Properties predicted by machine learning (not simulated directly)

Calculations on Y2ZnSn (P21/m) with ML-r²SCAN yield a permittivity at 633 nm (ε1) of 1.

Calculations on Sc3TeS (#62) with ML-r²SCAN yield a permittivity at 633 nm (ε1) of -1.

With ML-r²SCAN, we obtain for RuRh2Zn (P4/mmm) a permittivity at 633 nm (ε1) of -20.

Calculations on the hafnium zinc nitride Hf2ZnN (#63) with ML-r²SCAN yield a permittivity at 633 nm (ε1) of 2.

With ML-r²SCAN, we obtain for Nd3Sc7Cu18Si4Rh7 (Pmma) a permittivity at 633 nm (ε1) of -2.

Calculations on the titanium nickel germanide TiNi9Ge2 (#65) with ML-r²SCAN yield a permittivity at 633 nm (ε1) of -10.

Calculations on the copper mercury sulfide Cu3HgS8 (#12) with ML-r²SCAN+rVV10 yield a permittivity at 633 nm (ε1) of 4.

Calculations on In2Zn17 intermetallic (#166) with ML-r²SCAN yield a permittivity at 633 nm (ε1) of -39.

Calculations on the yttrium vanadium silicide YV2Si4 (#71) with ML-r²SCAN yield a permittivity at 633 nm (ε1) of 6.

Calculations on Ta3W2Rh intermetallic (#31) with ML-r²SCAN yield a permittivity at 633 nm (ε1) of -2.

With ML-r²SCAN, we obtain for SeIrGaSn (#36) a permittivity at 633 nm (ε1) of 8.

Calculations on Ti4ZrPd3 intermetallic (#123) with ML-r²SCAN yield a permittivity at 633 nm (ε1) of -7.

Calculations on Sr2Ni5Sn4 (C2/m) with ML-r²SCAN yield a permittivity at 633 nm (ε1) of -2.

With ML-r²SCAN, we obtain for Zr6Rh7Cu16 intermetallic (#225) a permittivity at 633 nm (ε1) of -3.

Calculations on the hafnium nickel iron silicide Hf2NiFeSi2 (#115) with ML-r²SCAN yield a permittivity at 633 nm (ε1) of 3.

With ML-r²SCAN, we obtain for the magnesium boride Mg5B2 (#65) a permittivity at 633 nm (ε1) of -25.

Calculations on ordered TiTa0.5Nb0.5 (#225) with ML-r²SCAN yield a permittivity at 633 nm (ε1) of -3.

Calculations on PdAgGa intermetallic (#187) with ML-r²SCAN yield a permittivity at 633 nm (ε1) of -8.

With ML-r²SCAN, we obtain for Mg2Ni2Au7 (C2/m) a permittivity at 633 nm (ε1) of -9.

With ML-r²SCAN, we obtain for GdNi4Cd intermetallic (#216) a permittivity at 633 nm (ε1) of -10.

With ML-r²SCAN, we obtain for La2Ir4In5 intermetallic (#71) a permittivity at 633 nm (ε1) of -1.

Calculations on La3Zn2Sn9 intermetallic (#6) with ML-r²SCAN yield a permittivity at 633 nm (ε1) of -9.

With ML-r²SCAN, we obtain for the calcium niobium germanide Ca2Nb3Ge4 (#14) a permittivity at 633 nm (ε1) of 6.

Calculations on TiHfCAs (#160) with ML-r²SCAN yield a permittivity at 633 nm (ε1) of 8.